Machine-learning estimates, not calculations

1. Im-3m Nb(111) on P-4m2 AlGaAs2(001) [zincblende (100)]: estimated r2SCAN+rVV10 (remark: this method failed a lab check: work of separation) work of separation 3.32 J/m²
2. I4/mcm Ta2Ni(110)/I4/mcm Ta2Si(101) interface: estimated r2SCAN+rVV10 work of separation 4.76 J/m²
3. P63/m Nb3Se4(10-10)/Pm-3m ScPd3(110) interface: estimated r2SCAN+rVV10 work of separation 1.91 J/m²
4. P63/mmc TaS2(0001)/P4/mbm Hf3Ge2(110) interface: estimated r2SCAN+rVV10 work of separation 2 J/m²
5. P3121 GeO2(10-11)/Pm-3m CsHgF3(100) interface: estimated r2SCAN+rVV10 work of separation 1.44 J/m²
6. Cd(0001)/baddeleyite-structured HfO2(−111): estimated r2SCAN+rVV10 (remark: this method failed a lab check: a work of adhesion's change between two substrates) work of separation 0.61 J/m²
7. R-3m LiPb(10-11)/Pbca ZnAs(001) interface: estimated r2SCAN+rVV10 (remark: this method failed a lab check: work of separation) work of separation 0.98 J/m²
8. Fdd2 Y3Ge5(010)/I4/m Ti5Te4(110) interface: estimated r2SCAN+rVV10 work of separation 0.93 J/m²
9. P4/mmm TaRu(101)/Pnma NiSi(111) interface: estimated r2SCAN+rVV10 work of separation 4.26 J/m²
10. Au(001)/LiF(001): estimated r2SCAN+rVV10 (remark: this method failed a lab check: a work of adhesion's change between two substrates) work of separation 0.46 J/m²
11. R-3m Y2C(0001)/P213 CoSi(111) interface: estimated r2SCAN+rVV10 work of separation 3.78 J/m²
12. Im-3m Mo(100)/Im-3m Ta(100) interface: estimated r2SCAN+rVV10 work of separation 5.38 J/m²
13. P63/mmc Na3As(0001) on F-43m GaN(110): estimated r2SCAN+rVV10 work of separation 1.21 J/m²
14. Fm-3m Al(110) on Pa-3 MgTe2(100): estimated r2SCAN+rVV10 (remark: this method failed a lab check: work of separation) work of separation 0.7 J/m²
15. P21/c Pd7Se2(001)/I41/amd ScVO4(101) interface: estimated r2SCAN+rVV10 (remark: this method failed a lab check: work of separation) work of separation 0.92 J/m²
16. Pnma NiGe(001)/P63/mmc V2GaC(0001) interface: estimated r2SCAN+rVV10 work of separation 3.85 J/m²
17. P63/mmc AuSn(0001)/Fm-3m SrO(100) interface: estimated r2SCAN+rVV10 (remark: this method failed a lab check: work of separation) work of separation 0.92 J/m²
18. P4/mmm TiAl(110)/Pm-3m ScPd3(100) interface: estimated r2SCAN+rVV10 work of separation 4.75 J/m²
19. P42/mnm Ti2N(111)/I4/mcm KN3(100) interface: estimated r2SCAN+rVV10 (remark: this method failed a lab check: work of separation) work of separation 1.07 J/m²
20. P-31m Ta2N(0001)/P-3m1 La2O3(0001) interface: estimated r2SCAN+rVV10 (remark: this method failed a lab check: work of separation) work of separation 2.25 J/m²
21. R-3c Ga2O3(0001)/P312 SrGeTeO6(0001) interface: estimated r2SCAN+rVV10 work of separation 0.95 J/m²
22. P63/mcm Ti5Si3(0001)/Fm-3m InTe(111) interface: estimated r2SCAN+rVV10 work of separation 2.64 J/m²
23. Fm-3m MgO(100) on R-3m SrCeN2(10-14): estimated r2SCAN+rVV10 work of separation 0.68 J/m²
24. I4/mcm CoSn2(100) on P63/mmc Ti3SiC2(0001): estimated r2SCAN+rVV10 work of separation 3.13 J/m²
25. Cmcm ScGe(010)/I4/mcm Ta2Si(101) interface: estimated r2SCAN+rVV10 work of separation 2.93 J/m²
26. Fm-3m Ag(110) on P-4m2 Si3Ge(210) [diamond structure (310)]: estimated r2SCAN+rVV10 (remark: this method failed a lab check: work of separation) work of separation 1.86 J/m²
27. Fm-3m SrSe(100)/Fm-3m Li3Sb(110) interface: estimated r2SCAN+rVV10 work of separation 0.74 J/m²
28. Pm-3m HoRh(110)/P63/m LaBr3(10-10) interface: estimated r2SCAN+rVV10 (remark: this method failed a lab check: work of separation) work of separation 0.71 J/m²
29. Pm-3m CuAu3(111)/Fm-3m YH2(111) interface: estimated r2SCAN+rVV10 work of separation 2.13 J/m²
30. Fddd TiSi2(010)/P63/mmc V2AlC(0001) interface: estimated r2SCAN+rVV10 work of separation 4.92 J/m²
31. AgMg(110)/CaCO3(10−14): estimated r2SCAN+rVV10 (remark: this method failed a lab check: a work of adhesion's change between two substrates) work of separation 0.73 J/m²
32. R-3m RbErO2(10-14) on P63mc CdSe(11-20): estimated r2SCAN+rVV10 work of separation 0.62 J/m²